Estimated by a model fitted to DFT

crystal; method; work of separation (WoS) [J m⁻²]
NbPd₃ (112) [I4/mmm] deposited on thallium (101̄1) [P6₃/mmc]; ML-predicted r2SCAN+rVV10; 2.01